Co3W electrode on amorphous zirconia by ML-r²SCAN (remark: a learned potential made the glass; this method failed a lab check) → metal gate effective work function 4.30 eV
monolayer PtSe2 on VS2 by ML-r2SCAN+rVV10 → unrelaxed W_sep 0.31 J/m2
Ta49Si23 (P422), pair of Ta_Si and Si_Ta antisite defects, charge: 0 by ML-r²SCAN → ΔE for site exchange of a nearby atom pair 1.80 eV
Ge3Si (P-4m2), pair of Ge_Si and Si_Ge antisite defects, charge: 0 by ML-r²SCAN → ΔE for site exchange of a nearby atom pair -0.06 eV